Values estimated by a neural network for real and hypothetical materials.

With ML-r²SCAN with hybrid band edges, we obtain for amorphous B0.8Ti0.2O1.6 on monolayer WS2 (remark: a learned potential made the glass; this method failed a lab check) an electron barrier of 1.40 eV.